{"formula": "melt-quenched amorphous Al15.8P7.7Ta6.1Ti4O66.3", "xc": "ML-r2SCAN with HSE06's shift", "remark": "a learned potential made the glass; this method failed a lab check", "estimated band gap energy by the Tauc method [eV]": 4.5}
{"formula": "amorphous Bi49Nb32La19 oxide", "xc": "ML-r2SCAN with HSE06's shift", "remark": "a learned potential made the glass; this method failed a lab check", "estimated band gap energy by the Tauc method [eV]": 3.7}
{"formula": "melt-quenched amorphous germanium-antimony-selenium (8 at.% Ge, 55 at.% Sb and 37 at.% Se)", "xc": "ML-r2SCAN with HSE06's shift", "remark": "a learned potential made the glass; this method failed a lab check", "estimated band gap energy by the Tauc method [eV]": 0.5}
{"formula": "melt-quenched amorphous silicon-tellurium-sulfur (24 at.% Si, 59 at.% Te and 17 at.% S)", "xc": "ML-r2SCAN with HSE06's shift", "remark": "a learned potential made the glass; this method failed a lab check", "estimated band gap energy by the Tauc method [eV]": 0.9}
{"formula": "melt-quenched amorphous germanium-antimony-tellurium-selenium (29 at.% Ge, 3 at.% Sb, 43 at.% Te and 25 at.% Se)", "xc": "ML-r2SCAN with HSE06's shift", "remark": "a learned potential made the glass; this method failed a lab check", "estimated band gap energy by the Tauc method [eV]": 0.8}
{"formula": "amorphous Zr53Al19Hf18Si10 oxynitride with 13% N", "xc": "ML-r2SCAN with HSE06's shift", "remark": "a learned potential made the glass; this method failed a lab check", "estimated band gap energy by the Tauc method [eV]": 4.2}
{"formula": "amorphous W54Zr37Mg9 oxide", "xc": "ML-r2SCAN with HSE06's shift", "remark": "a learned potential made the glass; this method failed a lab check", "estimated band gap energy by the Tauc method [eV]": 4.2}
{"formula": "glassy Si0.5Ti0.41B0.09O1.96", "xc": "ML-r2SCAN with HSE06's shift", "remark": "a learned potential made the glass; this method failed a lab check", "estimated band gap energy by the Tauc method [eV]": 4.6}